* Ba3ZnO (Pm-3m): ML-r²SCAN DOS(E_F) 0.62 per eV per atom